Machine-learning estimates for possibly hypothetical materials.

Cs3Mo2O7Br in P63/mmc by ML-r²SCAN+U -> energy of formation -2.17 eV/atom